Estimated by a model fitted to DFT

[ML-HSE06 hybrid DFT] 4H-SiC in P63mc, B on Si's site next to Sc on C's site (remark: shallow levels aren't counted): (1+/0) defect level above the top of the valence band = 1.1 eV
[ML-estimated HSE06 hybrid DFT] hexagonal gallium mononitride, complex formed by a Te substitutional on N and a Zn substitutional on Ga (remark: shallow levels aren't counted): (2+/1+) defect level above the top of the valence band = 0.32 eV
[surrogate HSE06 hybrid DFT] monoclinic gallium sesquioxide, complex formed by an Al substitutional on Ga and a P substitutional on O (remark: shallow levels aren't counted): (1+/1-) defect level above the top of the valence band = 2.65 eV
[ML-estimated HSE06 hybrid DFT] ordered Hf0.5Zr0.5O2 in Pc, no. 7, complex formed by a C interstitial and a Co interstitial, modeled as an ordered alloy (remark: shallow levels aren't counted): (5+/1+) defect level above the top of the valence band = 2.82 eV
[ML-predicted HSE06 hybrid DFT] baddeleyite-type hafnium(IV) oxide, complex formed by a Mg substitutional on Hf and a Ni interstitial (remark: shallow levels aren't counted): (2+/1+) defect level above the top of the valence band = 0.21 eV
[ML-predicted HSE06 hybrid DFT] bixbyite In2O3 in Ia-3, Ge on In's site next to Sc on In's site (remark: shallow levels aren't counted): (2+/1+) defect level above the top of the valence band = 0.24 eV
[ML-HSE06 hybrid DFT] diamond cubic elemental silicon, complex formed by Au on a lattice site and H on a lattice site (remark: shallow levels aren't counted): (0/1-) defect level above the top of the valence band = 0.5 eV
[surrogate HSE06 hybrid DFT] α-aluminum(III) oxide in R-3c, no. 167, complex formed by a Cl substitutional on O and a S substitutional on O (remark: shallow levels aren't counted): (5+/3+) defect level above the top of the valence band = 0.2 eV
[estimated HSE06 hybrid DFT] monoclinic ZrO2 in P21/c, Se on O's site next to Sr on Zr's site (remark: shallow levels aren't counted): (0/2-) defect level above the top of the valence band = 2.22 eV
[surrogate HSE06 hybrid DFT] alpha-quartz SiO2 in P3221, Ge on Si's site next to P on Si's site (remark: shallow levels aren't counted): (1+/1-) defect level above the top of the valence band = 5.52 eV